Machine-learning estimates, not calculations

crystal, method, remark, work of separation [J/m²]
Fm-3m Pd(100) on I41/amd TbPO4(110), surrogate r²SCAN+rVV10, this method failed a lab check: work of separation, 0.94
Sr3SnO(100) covered by Ag(111), surrogate r²SCAN+rVV10, -, 1.52
P4/mbm V3B2(100) on Pm-3m LaZn(110), surrogate r²SCAN+rVV10, -, 3.17
Rb2HgO2(001) covered by BaCu2O2(001), surrogate r²SCAN+rVV10, -, 1.03
Ba2HfS4(001) covered by Ta2Si(101), surrogate r²SCAN+rVV10, this method failed a lab check: work of separation, 1.4
Pm-3m ZrIr3(111) on Pm-3m MgAu(111), surrogate r²SCAN+rVV10, -, 2.77
P6422 TaSi2(0001) on P-4m2 AlGaAs2(001) [zincblende (100)], surrogate r²SCAN+rVV10, this method failed a lab check: work of separation, 1.76
PbSe(111) covered by Cs2SnCl6(111), surrogate r²SCAN+rVV10, -, 0.2
TiAl3(001) covered by Au(100), surrogate r²SCAN+rVV10, -, 3.5
VN(100) covered by Ti4O5(001), surrogate r²SCAN+rVV10, -, 2.8
I4/mmm Mn2Au(110) on Fm-3m Fe3Al(111), surrogate r²SCAN+rVV10, -, 3.21
SnO2(110) covered by ThSe(100), surrogate r²SCAN+rVV10, this method failed a lab check: work of separation, 3.32